Estimated by a model fitted to DFT

Formula & Case & Theory & Association energy for n-type limit, E_F = E_c (> 0 is attractive) [eV] \\
\hline
monoclinic HfO2 & P_Hf–C_i pair & ML-predicted HSE06 hybrid DFT & 0.26 \\